| compound | space group | system | theory | remark | result |
|---|---|---|---|---|---|
| amorphous 58.2HfO2–22Al2O3–19.9La2O3 (mol%) | - | - | ML-r²SCAN+rVV10 | a learned potential made the glass | material density 6.83 g/cm3 |
| cubic Zn2Zr3O8 | P4332, no. 212 | antisite zinc on the zirconium sublattice | ML-HSE06 | further charges may be stable | acceptor ionization energy (−/0) 1.04 eV |
| tetragonal BaCdSi2P4(110) slab | I-4, no. 82 | - | ML-RPBE | - | RPBE adsorption energy of OH -0.76 eV |
| amorphous Ge24Te30S32Se14 | - | - | ML-r²SCAN with HSE06's shift | a learned potential made the glass; this method failed a lab check | predicted Tauc gap 1.14 eV |
| Y4Sr2TeSe | P2/m | - | ML-r²SCAN+rVV10 | - | ω_p 1.86 eV |
| trigonal AgScS2(10-12) slab | P-3m1, no. 164 | from the bulk band edges | ML-HSE06 | - | valence band maximum below the vacuum level 6.01 eV |
| rhombohedral Ca2Be2CdAuO6 | R-3, no. 148 | - | ML-r2SCAN | - | optical permittivity ε_opt 5.08 |
| two-layer CeS2 | - | - | ML-r²SCAN+rVV10 | this method failed a lab check | work of separation 0.386 J/m^2 |